{"compound": "Ca2NiF6", "space_group": "P-1, No. 2", "method": "ML-r2SCAN shifted to the HSE06 gap", "direct absorption edge (α = 10 μm⁻¹) [eV]": 7.72}
{"compound": "a-Ge25Sb28Te47", "method": "ML-r2SCAN+rVV10", "remark": "a learned potential made the glass", "mean coordination": 2.9}